# Approximate values from a learned model for real and hypothetical materials

[ML-r²SCAN+rVV10] Be(0001) on a LaOBr(001) substrate (remark: this method failed a lab check): W_sep = 0.20 J m⁻²
[ML-r²SCAN+rVV10] Ni(111) on a C49-type TiSi₂(111) substrate (remark: this method failed a lab check): W_sep = 3.94 J m⁻²
[ML-r²SCAN+rVV10] Na(110) on Na2O(111) (antifluorite structure) (remark: this method failed a lab check): W_sep = 0.27 J m⁻²
[ML-r²SCAN+rVV10] W(110) on a NbN(001) substrate (remark: this method failed a lab check): W_sep = 3.49 J m⁻²
[ML-r²SCAN+rVV10] Cu(001) on TiSi(001) (FeB structure) (remark: this method failed a lab check): W_sep = 3.08 J m⁻²
[ML-r²SCAN+rVV10] Ca(111) on a MoSi-terminated Mo₃Si(001) substrate (remark: this method failed a lab check): W_sep = 2.27 J m⁻²
[ML-r²SCAN+rVV10] Pd(001) on a Nb-terminated NbB₂(0001) substrate (remark: this method failed a lab check): W_sep = 5.57 J m⁻²
[ML-r²SCAN+rVV10] Os(0001) on a quartz-type GeO₂(0001) substrate (remark: this method failed a lab check): W_sep = 0.49 J m⁻²
[ML-r²SCAN+rVV10] In(101) on a CoSi₂(111) substrate (remark: this method failed a lab check): W_sep = 1.81 J m⁻²
[ML-r²SCAN+rVV10] In(101) on a LiCl(001) substrate (remark: this method failed a lab check): W_sep = 0.25 J m⁻²
[ML-r²SCAN+rVV10] Hf(0001) on a RuO₂(101) substrate (remark: this method failed a lab check): W_sep = 5.93 J m⁻²
[ML-r²SCAN+rVV10] RuAl(110) on B-ended NbB2(0001) (aluminium diboride structure) (remark: this method failed a lab check): W_sep = 4.39 J m⁻²